Surrogate-model predictions

Formula; Symmetry; Case; Theory; Remark; Result
sapphire (Al2O3); -; defect pair of a Mg dopant on an Al site and F in an interstitial position (Mg_Al–F_i); ML-predicted hybrid DFT (HSE06); shallow levels aren't counted; ε(2+/+) − Ev 0.11 eV
cubic BAs; No. 216; defect pair of a Cl dopant on an As site and Co in an interstitial position (Cl_As–Co_i); ML-estimated hybrid DFT (HSE06); shallow levels aren't counted; ε(+/0) − Ev 1.36 eV
beta-Si3N4; P63/m; In on Si's site next to interstitial C; estimated hybrid DFT (HSE06); shallow levels aren't counted; ε(-/2-) − Ev 4.19 eV
GaN; -; defect pair of a Mn dopant on a Ga site and a Sr dopant on a Ga site (Mn_Ga–Sr_Ga); ML-hybrid DFT (HSE06); shallow levels aren't counted; ε(-/2-) − Ev 2.43 eV
baddeleyite-type HfO2; -; defect pair of a P dopant on a Hf site and Cu in an interstitial position (P_Hf–Cu_i); ML-hybrid DFT (HSE06); shallow levels aren't counted; ε(0/2-) − Ev 4.61 eV
wurtzite ZnO; P63mc; N on O's site next to S on O's site; surrogate hybrid DFT (HSE06); shallow levels aren't counted; ε(3+/+) − Ev 0.54 eV
m-ZrO2; -; defect pair of a Sc dopant on a Zr site and Co in an interstitial position (Sc_Zr–Co_i); estimated hybrid DFT (HSE06); shallow levels aren't counted; ε(-/2-) − Ev 5.01 eV
β-Ga2O3; -; defect pair of a Sc dopant on a Ga site and a Si dopant on an O site (Sc_Ga–Si_O); ML-estimated hybrid DFT (HSE06); shallow levels aren't counted; ε(2+/0) − Ev 2.6 eV